Surrogate-model predictions for materials that may not exist (not first-principles results)

potassium silver hafnium telluride (K2Ag2HfTe4) (space group #21) / ML-r²SCAN + SOC / spin-orbit-induced spin splitting in the conduction band 3.2 meV
RaAlZn2Ga3O10 (space group #12) / ML-r²SCAN + SOC / spin-orbit-induced spin splitting in the conduction band 0.0 meV
copper nickel oxide (CuNi2O3) (space group #97) / ML-r²SCAN + SOC / spin-orbit-induced spin splitting in the conduction band 0.0 meV
Cs2NaAgF6 (space group Fm-3m) / ML-r²SCAN + SOC / spin-orbit-induced spin splitting in the conduction band 0.0 meV
bismuth magnesium tin oxide (Bi2MgSnO6) (space group #14) / ML-r²SCAN + SOC / spin-orbit-induced spin splitting in the conduction band 0.0 meV
NaBa2YTi4O12 (space group #111) / ML-r²SCAN + SOC / spin-orbit-induced spin splitting in the conduction band 0.0 meV
cesium barium chloride (CsBa2Cl5) (space group #14) / ML-r²SCAN + SOC / spin-orbit-induced spin splitting in the conduction band 0.0 meV
BeGa2TeSe3 (space group #111) / ML-r²SCAN + SOC / spin-orbit-induced spin splitting in the conduction band 0.1 meV
K3InV2O8 (space group P-3m1) / ML-r²SCAN + SOC / spin-orbit-induced spin splitting in the conduction band 0.0 meV
barium calcium telluride (Ba2CaTe3) (space group #62) / ML-r²SCAN + SOC / spin-orbit-induced spin splitting in the conduction band 0.0 meV
CsSc3Cu2W3Se6S7 (space group #14) / ML-r²SCAN + SOC / spin-orbit-induced spin splitting in the conduction band 0.0 meV
Rb6PoO6 (space group #148) / ML-r²SCAN + SOC / spin-orbit-induced spin splitting in the conduction band 0.0 meV
thallium lithium oxide (TlLiO2) (space group #194) / ML-r²SCAN + SOC / spin-orbit-induced spin splitting in the conduction band 0.0 meV
francium silver sulfide (FrAg3S2) (space group #164) / ML-r²SCAN + SOC / spin-orbit-induced spin splitting in the conduction band 0.0 meV
Sr13MgAl6In2O26 (space group #1) / ML-r²SCAN + SOC / spin-orbit-induced spin splitting in the conduction band 0.0 meV
silver zirconium tungsten oxide (Ag2ZrW3O12) (space group #166) / ML-r²SCAN + SOC / spin-orbit-induced spin splitting in the conduction band 0.0 meV
H29C29BrN13Cl7 (space group #2) / ML-r²SCAN + SOC / spin-orbit-induced spin splitting in the conduction band 0.0 meV
RbTcO3S (space group #14) / ML-r²SCAN + SOC / spin-orbit-induced spin splitting in the conduction band 0.0 meV
zirconium manganese platinum oxide (Zr3MnPt2O12) (space group #14) / ML-r²SCAN + SOC / spin-orbit-induced spin splitting in the conduction band 0.0 meV
silver indium selenide (AgInSe2) (space group #9) / ML-r²SCAN + SOC / spin-orbit-induced spin splitting in the conduction band 0.0 meV
SnSe (space group P3m1) / ML-r²SCAN + SOC / spin-orbit-induced spin splitting in the conduction band 70.6 meV
Sc2ZnRe2SiO10 (space group C2/c) / ML-r²SCAN + SOC / spin-orbit-induced spin splitting in the conduction band 0.0 meV
rubidium zirconium tungsten oxide (Rb2ZrW3O12) (space group #166) / ML-r²SCAN + SOC / spin-orbit-induced spin splitting in the conduction band 0.0 meV
thallium tin sulfide (TlSnS3) (space group #145) / ML-r²SCAN + SOC / spin-orbit-induced spin splitting in the conduction band 4.7 meV
H42C20Se3S3Cl2 (space group #2) / ML-r²SCAN + SOC / spin-orbit-induced spin splitting in the conduction band 0.0 meV
copper tantalum oxide (Cu5Ta4O15) (space group #164) / ML-r²SCAN + SOC / spin-orbit-induced spin splitting in the conduction band 0.0 meV
CaLaAsS (space group R3m) / ML-r²SCAN + SOC / spin-orbit-induced spin splitting in the conduction band 0.1 meV
sodium strontium yttrium chloride (NaSrYCl6) (space group #163) / ML-r²SCAN + SOC / spin-orbit-induced spin splitting in the conduction band 0.0 meV
SrIn2(P2O7)2 (space group #15) / ML-r²SCAN + SOC / spin-orbit-induced spin splitting in the conduction band 0.0 meV
lead zirconium bromide (PbZrBr6) (space group #12) / ML-r²SCAN + SOC / spin-orbit-induced spin splitting in the conduction band 0.0 meV
KEr(SO4)2 (space group #14) / ML-r²SCAN + SOC / spin-orbit-induced spin splitting in the conduction band 0.0 meV
KLi6TaO6 (space group R-3m) / ML-r²SCAN + SOC / spin-orbit-induced spin splitting in the conduction band 0.0 meV